Note: every value here is a machine-learned estimate of the named method's result; none was calculated or measured. Some random noise has been added.

In the case of the Sn (100)/Li2O (111) stack with 1.25 ML of S between the layers (remark: not checked against measurements), the relaxed separation work (lower of the values for leaving the impurity on the film or on the substrate) from ML-predicted r²SCAN is 0.10 J/m².
In ML-predicted r²SCAN+rVV10, the relaxed interfacial work of separation associated with the Sb (0001)/LaGaO3 (120) boundary decorated with 1.2e15 atoms/cm² of Cl (remark: this method failed a lab check: a work of adhesion's change between two substrates) is 0.48 J/m².
In this work, the work of separation for the Ag (111)/TiSi-terminated Ti5Si3 (10-11) stack with S at a dose of 9.8e14 cm^-2 between the layers (remark: not checked against measurements) at the ML-predicted r²SCAN level is 0.7 J/m².
Checked the ML-predicted r²SCAN relaxed adhesion energy (work per area to split the interface, minimized over which surface keeps the impurity) for the In (101)-on-Al-terminated V2AlC (0001) interface carrying B at a coverage of 0.29 ML (remark: not checked against measurements) and got 1.3 J/m².
In this work, the relaxed film-substrate work of separation for Ag (111)/B-terminated VB2 (0001) with an amount of C equivalent to 0.57 ML between film and substrate (remark: this method has passed no lab check, and failed one on pairs that react) at the ML-predicted r²SCAN+rVV10 level is about 1.1 J/m².
Within the ML-predicted r²SCAN approximation, the relaxed separation work for the TiN (001)/Ti-terminated Ti3SiC2 (0001) junction incorporating 12.3 Mg atoms per square nanometre (remark: not checked against measurements) takes the value about 0.8 J/m².
As for the Co (0001)/rutile-type TiO2 (100) interface with 1.1e15 atoms/cm² of F (remark: not checked against measurements), the film-substrate work of separation (including relaxation, with the impurity remaining on the surface where it is more stable) with ML-predicted r²SCAN comes out at about 0.5 J/m².
The ML-predicted r²SCAN+rVV10 number for the work of adhesion (energy per area to part the interface into relaxed surfaces, leaving the impurity where the energy is lower) of the Ag (001)/tetragonal zirconia-type ZrO2 (101) stack with a sheet density of 8.1e14 S atoms per cm² between the layers (remark: this method failed a lab check: a work of adhesion's change between two substrates) is 0.48 J/m².
This section concerns W (110) on TiSi-terminated Ti5Si3 (10-11) with 1.1e15 S atoms per square centimetre where the two meet (remark: this method has passed no lab check, and failed one on pairs that react), whose work of adhesion (energy per area to part the interface into relaxed surfaces, leaving the impurity where the energy is lower) in ML-predicted r²SCAN+rVV10 is 2.3 J/m².
The table lists the ML-predicted r²SCAN+rVV10 relaxed work of separation (impurity left on the energetically preferred surface) for In (101)/ZnO (11-20) with C at a dose of 7.8e14 cm^-2 between film and substrate (remark: this method failed a lab check: a work of adhesion's change between two substrates) as 0.43 J/m².
Going by ML-predicted r²SCAN+rVV10, the work of separation (relaxed, with the impurity staying on whichever surface gives the lower energy) for the Pb (111)/CaMoO4 (112) stack with 10.1 atoms of F per square nanometre between the layers (remark: this method failed a lab check: a work of adhesion's change between two substrates) should be about 0.9 J/m².
The ML-predicted r²SCAN+rVV10 result for the impurity-modified work of separation of a film of Au (001) on NaF (001) with an amount of O equivalent to 1.15 ML at the interface (remark: this method failed a lab check: a work of adhesion's change between two substrates) is 0.4 J/m².
